# Properties predicted by machine learning for real and hypothetical materials

ML-DFT-r2SCAN gives intermetallic Ca₃Zn₂Sn₃ in Cmcm, no. 63 an ωp of 1.62 eV.

ML-DFT-r2SCAN predicts that intermetallic TmYGa₂Al₂ in P-3m1, no. 164 has an ωp of 4.67 eV.

ML-r²SCAN, from the Fermi surface gives MnNiGe (manganese nickel germanide) in Pnma, no. 62 a mean plasma energy ħω_p of 3.53 eV.

ML-DFT-r2SCAN predicts that intermetallic NbPd₂Ni₅ in I4/mmm, no. 139 has an ωp of 3.19 eV.

ML-r²SCAN+rVV10 predicts that Ba₂FeAuAs₂ (barium iron gold arsenide) in P-6m2, no. 187 has an ωp of 1.43 eV.

ML-DFT-r2SCAN gives intermetallic Zr₃Fe in Pnma, no. 62 an ωp of 1.89 eV.

ML-DFT-r2SCAN predicts that V3Mn2Sc3 in Immm has an ωp of 2.53 eV.

ML-r²SCAN+rVV10 predicts that Y₄CoTe (yttrium cobalt telluride) in P2₁/m, no. 11 has an ωp of 1.48 eV.

ML-DFT-r2SCAN predicts that intermetallic Zr₅Ti₄Au in P4/mmm, no. 123 has an ωp of 2.65 eV.

ML-DFT-r2SCAN gives intermetallic Cu₅Zn in C2/m, no. 12 an ωp of 8.90 eV.

ML-DFT-r2SCAN gives CaAg2Bi2 in P4/nmm an ωp of 4.42 eV.

ML-DFT-r2SCAN predicts that Sr₂Zn₃O (strontium zinc oxide) in Cm, no. 8 has an ωp of 3.32 eV.

ML-DFT-r2SCAN gives Zr₃Fe₂₁Ni₇H₁₂ (zirconium iron nickel hydride) in R3, no. 146 a plasma energy ħω_p (r2SCAN) of 2.17 eV.

ML-DFT-r2SCAN predicts that intermetallic Sr₂Ta₃Al in P3m1, no. 156 has an ωp of 3.01 eV.

ML-DFT-r2SCAN gives MgZr2Ir2 in P4/mbm an ωp of 3.85 eV.

ML-DFT-r2SCAN predicts that Mg₂ZrN₂ (magnesium zirconium nitride) in P-3m1, no. 164 has an ωp of 4.35 eV.

ML-r²SCAN+rVV10 predicts that Ba8Mg2TiAs9 in P4/n has an ωp of 1.40 eV.

ML-DFT-r2SCAN predicts that Zr₅SnSb₃ (zirconium tin antimonide) in P6₃/mcm, no. 193 has an ωp of 2.62 eV.

ML-DFT-r2SCAN gives NbHf5Cu2 in I4/mmm an ωp of 3.62 eV.

ML-DFT-r2SCAN predicts that HfNi2InAl4 in I4/mmm has an ωp of 4.16 eV.

ML-DFT-r2SCAN predicts that Ti2Ni9Pd in P4/mmm has an ωp of 2.99 eV.

ML-DFT-r2SCAN predicts that La₅ZnTe₄ (lanthanum zinc telluride) in P4mm, no. 99 has a plasma energy ħω_p (r2SCAN) of 2.61 eV.

ML-DFT-r2SCAN predicts that intermetallic Ca₂Ni₅Sn₂Pd₅ in R-3m, no. 166 has an ωp of 3.11 eV.

an ML model of the bands' velocities (r²SCAN, with PBEsol's spin-orbit correction) gives V₄SbSe₄ in C2/m, no. 12 a plasma energy ħω_p (r2SCAN) of 1.16 eV.

ML-r²SCAN+rVV10 predicts that Sn₁₂Te₁₀As₅Pb₅Au₈ in P2/m, no. 10 has an ωp of 2.77 eV.

ML-DFT-r2SCAN gives CuAlSn2 in Cmce an ωp of 5.94 eV.

ML-DFT-r2SCAN gives BBi in P21/m an ωp of 5.86 eV.

ML-DFT-r2SCAN gives Re₅Pd₃Si₂ (rhenium palladium silicide) in Cmcm, no. 63 an ωp of 2.78 eV.

ML-DFT-r2SCAN gives La₂Y₇HfB₇ (lanthanum yttrium hafnium boride) in C2/c, no. 15 an ωp of 1.95 eV.

ML-DFT-r2SCAN gives ReAu5Bi3Sb9 in P-3 an ωp of 3.29 eV.

ML-DFT-r2SCAN predicts that intermetallic HfMoAl₆ in P4/mmm, no. 123 has an ωp of 2.58 eV.

ML-r²SCAN+rVV10 gives Y2BSbAs2 in Cmmm an ωp of 2.99 eV.